Surrogate-model predictions

When Cr_i migration in GeO2 [P42/mnm] (rutile, 3+ charge state) is calculated with ML-estimated r2SCAN, the migration barrier is 1.74 eV.